Predictions of a model fitted to DFT for real and hypothetical materials (not first-principles results):

| crystal | method | remark | result |
|---|---|---|---|
| MoY/amorphous HfO2 interface | ML-r2SCAN | a learned potential made the glass; this method failed a lab check | effective work function 3.3 eV |
| junction between In0.8125Ga0.1875As0.5625P0.4375 and In0.0625Ga0.9375As0.875P0.125 on a (001) InP substrate | ML-HSE06 + spin-orbit coupling | this method failed a lab check | CBO (In0.0625Ga0.9375As0.875P0.125 − In0.8125Ga0.1875As0.5625P0.4375) 0.1 eV |
| amorphous Nb43Ba30Si27 oxide | ML-r²SCAN+rVV10 | a learned potential made the glass | E_form -3.1 eV/atom |
| HfO2–B2O3–Ta2O5 glass (73.4 mol% HfO2, 22.2 mol% B2O3, 4.4 mol% Ta2O5) | ML-r²SCAN+rVV10 | a learned potential made the glass | elastic modulus 112 GPa |